ML-r2SCAN+rVV10 gives rock-salt ThP(100)/hexagonal Nb2GaC(0001), coincidence cell 3 a work function difference (ThP minus Nb2GaC) of -1.89 eV.
ML-r2SCAN+rVV10 gives Cmcm ZrSi2(010) on P63/mmc La(0001) a work function difference (ZrSi2 minus La) of 2.15 eV.
ML-r2SCAN+rVV10 predicts that Im-3m Na(111) on P63/mmc Zr(0001) has a work function difference (Na minus Zr) of -1.74 eV.
ML-r2SCAN+rVV10 gives tetragonal CrO2(110)/cubic PdCu3(110) a work function difference (CrO2 minus PdCu3) of 1.68 eV.
ML-r2SCAN+rVV10 gives tetragonal Ni2B(101)/orthorhombic HfSi(210) a work function difference (Ni2B minus HfSi) of 0.75 eV.
ML-r2SCAN+rVV10 predicts that Fd-3m Bi2Ru2O7(110) on P-6m2 WC(10-10) has a work function difference (Bi2Ru2O7 minus WC) of -0.96 eV.
ML-r2SCAN+rVV10 gives monoclinic TaSb2(20-1)/hexagonal Nb3S4(10-10) a work function difference (TaSb2 minus Nb3S4) of 1.24 eV.
ML-r2SCAN+rVV10 gives fcc Pt(100)/L21 Co2FeAl(100) a work function difference (Pt minus Co2FeAl) of 1.65 eV.
ML-r2SCAN+rVV10 predicts that cubic LaTe(100)/bcc Ta(100), coincidence cell 2 has a work function difference (LaTe minus Ta) of -1.14 eV.
ML-r2SCAN+rVV10 gives MAX-phase Ti2AlN(0001)/tetragonal Mo5Si3(110) a work function difference (Ti2AlN minus Mo5Si3) of 0.28 eV.
ML-r2SCAN+rVV10 gives tetragonal Mo5Ge3(100)/hexagonal Co(0001) a work function difference (Mo5Ge3 minus Co) of -0.88 eV.
ML-r2SCAN+rVV10 predicts that fluorite-type NiSi2(111)/fcc Al(100) has a work function difference (NiSi2 minus Al) of 0.30 eV.
ML-r2SCAN+rVV10 gives tetragonal Sr2Nb5O9(001)/orthorhombic IrGe(001) a work function difference (Sr2Nb5O9 minus IrGe) of -2.07 eV.
ML-r2SCAN+rVV10 predicts that CsCl-type NdZn(111)/orthorhombic BaAg2(011) has a work function difference (NdZn minus BaAg2) of 1.32 eV.
ML-r2SCAN+rVV10 predicts that R-3m Sb(0001) on Im-3m Ta(110), fit 2 has a work function difference (Sb minus Ta) of -0.71 eV.
ML-r2SCAN+rVV10 predicts that tetragonal Ti5Si4(100)/marcasite-type CuSe2(101) has a work function difference (Ti5Si4 minus CuSe2) of -1.42 eV.
ML-r2SCAN+rVV10 gives I4/mmm La2BiO2(103) on Fd-3m YIr2(111) a work function difference (La2BiO2 minus YIr2) of 0.13 eV.
ML-r2SCAN+rVV10 gives bcc Li(111)/orthorhombic W2C(010) a work function difference (Li minus W2C) of -1.75 eV.
ML-r2SCAN+rVV10 predicts that P-3m1 HfTe2(0001) on Pm-3m RuAl(110), fit 2 has a work function difference (HfTe2 minus RuAl) of -0.02 eV.
ML-r2SCAN+rVV10 gives Fd-3m LiGa(111) on I41/amd YSi2(001) a work function difference (LiGa minus YSi2) of -1.39 eV.
ML-r2SCAN+rVV10 predicts that I4/mcm Pt3Ge(101) on Pnnm Ti2Se(100) has a work function difference (Pt3Ge minus Ti2Se) of 1.41 eV.
ML-r2SCAN+rVV10 gives Pm-3n V3Sn(110) on Pm-3n Cr3Si(111) a work function difference (V3Sn minus Cr3Si) of -0.38 eV.
ML-r2SCAN+rVV10 predicts that hexagonal Re(0001)/orthorhombic Ta5B6(010) has a work function difference (Re minus Ta5B6) of -0.36 eV.
ML-r2SCAN+rVV10 gives hexagonal Ru(0001)/hexagonal Ti5Si3(0001) a work function difference (Ru minus Ti5Si3) of 1.58 eV.
ML-r2SCAN+rVV10 gives cubic LaZn(111)/C49 ZrSi2(010) a work function difference (LaZn minus ZrSi2) of -2.30 eV.
ML-r2SCAN+rVV10 predicts that orthorhombic TiSi(110)/cubic NdSe(100) has a work function difference (TiSi minus NdSe) of 1.55 eV.
ML-r2SCAN+rVV10 predicts that orthorhombic NiSi(001)/α-MoB(001), coincidence cell 2 has a work function difference (NiSi minus MoB) of -0.03 eV.
ML-r2SCAN+rVV10 predicts that tetragonal FeNi(100)/fcc Cu(110), coincidence cell 4 has a work function difference (FeNi minus Cu) of -0.18 eV.
ML-r2SCAN+rVV10 gives orthorhombic BiTi8O7(010)/tetragonal TiH2(101) a work function difference (BiTi8O7 minus TiH2) of -0.93 eV.
ML-r2SCAN+rVV10 gives hexagonal Ta2AlC(0001)/CsCl-type PrCd(100) a work function difference (Ta2AlC minus PrCd) of 1.82 eV.
ML-r2SCAN+rVV10 gives bcc Na(100)/hexagonal LiPd(0001) a work function difference (Na minus LiPd) of -2.63 eV.
ML-r2SCAN+rVV10 gives hexagonal Sm(0001)/C15 PrMg2(110) a work function difference (Sm minus PrMg2) of 0.01 eV.